Surrogate-model predictions for possibly hypothetical materials (not calculations):

With ML-r2SCANh, we obtain for ordered In1.75Ga0.25O3 [P4_2/nnm, No. 134] (remark: without LO-TO splitting) a maximum zone-center phonon frequency (no LO-TO splitting) of 680 1/cm.
With ML-r2SCAN, we obtain for GaLiSi2O6 [Cm, No. 8] (remark: without LO-TO splitting) a maximum zone-center phonon frequency (no LO-TO splitting) of 1109 1/cm.